Ti6WRu5 (Immm) by ML-r2SCAN meta-GGA -> free-carrier plasma energy without interband screening 5.2 eV
CsCa2IO6 (R3) by ML-r2SCAN shifted to the HSE06 gap -> birefringence value (Δn) at λ = 589 nm 0.011
In0.625Al0.375As0.5Sb0.5/In0.0625Ga0.9375As0.3125Sb0.6875 on GaAs(001) by ML-HSE06+SOC -> estimated band gap of In0.625Al0.375As0.5Sb0.5 0.6 eV
La3Cu2SbAs (P-62m) by ML-r2SCAN meta-GGA -> reflectance at a wavelength of 633 nm 42 %
Co(0001) on B-ended TaB2(0001) (aluminium diboride structure) by ML-r2SCAN+rVV10 (remark: this method failed a lab check) -> equilibrium wetting angle θeq 53 °
NH4InAsO4F (C2/c) by ML-HSE06 hybrid DFT -> refractive index n 1.64
OsP (Pnma) by ML-r2SCAN meta-GGA -> calculated density 13 g cm⁻³
MgCo5Ni5HgP4 (P21/m) by ML-r2SCAN meta-GGA -> abs. cross section per particle volume (small sphere in water, 400–700 nm) 17 μm²/μm³
HfAsN3 (C2/m) by ML-r2SCAN shifted to the HSE06 gap -> linear absorption coefficient (direct transitions, 589 nm) 0 per μm
Sc2Pd4AuSb3 (P-4m2) by ML-r2SCAN meta-GGA -> resistivity–mean free path product along the worst axis 33 ×10⁻¹⁶ Ω m²
Ta2NiPd9 (P4/mmm) by ML-r2SCAN meta-GGA -> reflectance at a wavelength of 650 nm 62 %
Ba2As2O5N (P4/mmm) by ML-r2SCAN meta-GGA -> Poisson's ratio ν 0.28
CoInTa3Se8 (R3m) by ML-r2SCAN meta-GGA -> ⟨ωph⟩ 157 cm⁻¹
Ba4La3Ag4BiTe8Se4 (P21) by ML-r2SCAN+rVV10 -> widest phononic band gap 1 cm⁻¹
Rb2VCl5Te (C2) by ML-HSE06 hybrid DFT -> estimated direct band gap 1.1 eV
junction between SiGe (84.375% Ge) and SiGe (75% Ge), pseudomorphic on Si0.5Ge0.5(001) by ML-HSE06+SOC -> estimated band gap of Si0.25Ge0.75 0.8 eV
Tb4Os7Si6 (Im-3m) by ML-r2SCAN meta-GGA -> imaginary part of the interband dielectric function at 1 eV 27
LaSn9Nb3 (C2/m) by ML-r2SCAN meta-GGA -> Re εr at 633 nm wavelength 5
Pm3Ga15Cu2 (P-62m) by ML-r2SCAN meta-GGA -> N(EF) 0.29 per eV per atom
BaNiNSi (P-6m2) by ML-r2SCAN meta-GGA -> lowest plasmon frequency 11 eV
RbCaF3(100)/GaAs(100) by ML-r2SCAN+rVV10 -> interfacial dipole -1.8 eV
Cu9Sb4P2 (R3) by ML-r2SCAN meta-GGA -> square root of the mean-square Fermi velocity 5.1 ×10⁵ m/s
amorphous Al53Si47 oxynitride with 12% N by ML-r2SCAN+rVV10 (remark: a learned potential made the glass) -> mean bond length ⟨d⟩ 1.74 angstrom
WMoS4 (Cmm2), W_Mo center, in the growth that favours it most by ML-r2SCAN+rVV10 with HSE06 band edges (remark: further charges may be stable) -> charge-state 0 formation energy (EF at the VB maximum) 0.0 eV